These calculated values have been blurred a little, so none is exact

1. hafnium oxide (HfO2) (space group Pca2_1), Sc dopant on a Hf site adjacent to a vacancy on the O sublattice: approximate HSE binding energy (positive if they attract) (Sc_Hf(-1) + v_O(0) → Sc_Hf–v_O(-1)) -0.47 eV
2. 4H-silicon carbide, O dopant on a C site adjacent to a Ti dopant on a Si site: approximate HSE transition level above valence band (+2/+1) 1.27 eV
3. HZO (HfZrO4) (space group Pc), N dopant on an O site adjacent to a vacancy on the O sublattice, an ordered alloy: approximate HSE (remark: a level of N_O–v_O may be missing) transition level above valence band (0/-1) 4.12 eV